Machine-learning estimates, not calculations

[ML-r2SCAN+rVV10] tetragonal Nb3Si(100)/cubic KCl(100) (remark: this method failed a lab check: work of separation): interfacial work of separation = 0.66 J m⁻²